Rough figures, taken from calculations and perturbed at random

[approximate HSE06] HfO2 [Pca21], La on Hf's site next to Sc on Hf's site (remark: the host may rearrange around La_Hf–Sc_Hf(0)): transition level above valence band (0/-2) = 1.23 eV